# Machine-learning estimates for possibly hypothetical materials (not simulated directly)

1. ThRu3Si2 [P6/mmm]: ML-r2SCAN meta-GGA formation energy per atom -0.76 eV/atom
2. Cs3Ca2HgF9 [P-3m1]: ML-r2SCAN meta-GGA formation energy per atom -3.27 eV/atom
3. CoNi5GeTe2 [I4mm]: ML-r2SCAN meta-GGA formation energy per atom -0.12 eV/atom
4. Hf4GaN2P [Pmm2]: ML-r2SCAN meta-GGA formation energy per atom -1.39 eV/atom